Approximate values from a learned model for real and hypothetical materials.

We ran an ML model of the study of a defect (r²SCAN, against HSE06's band edges) on a Zn-on-Sn antisite (Zn_{Sn}) in Sr₃Zn₄Sn₄As₆P₆ in P2₁ (remark: further charges may be stable) and found that its defect formation enthalpy at mid-gap E_F under the growth conditions most favourable to the defect is 0.5 eV.

We ran ML-r²SCAN+rVV10 with HSE06 band edges on interstitial Br in HfNBr in Pmmn (remark: further charges may be stable) and found that its donor level (+1/0) above E_v is 1.2 eV.

When BaMg₂AuSi in I4mm is calculated with ML-r2SCAN, the bulk modulus K is 53 GPa.

We ran ML-r2SCAN on La₁₅Zn₆Ir₂Pt₁₃ in Imm2 and found that its formation enthalpy is -1.0 eV per atom.

We ran ML-HSE06 on W on Mg's site in Er2MgSe4 in Fd-3m (remark: further charges may be stable; 4f levels left out) and found that its donor level (+1/0) above E_v is 1.4 eV.

When a neutral Br monovacancy (V_{Br}) in RbSn₂Br₅ in I4/mcm (in the bromine-rich limit) is calculated with ML-r²SCAN+rVV10, the formation energy E_f is 2.7 eV.

When a neutral N monovacancy (V_{N}) in C₂MgN₃ in Pnma (in the nitrogen-rich limit) is calculated with ML-r2SCAN, the formation energy E_f is 2.2 eV.

We ran ML-r2SCAN on Cr₂OsC(0001) in P6₃/mmc and found that its ΔE_Cl* (r2SCAN) is -2.0 eV.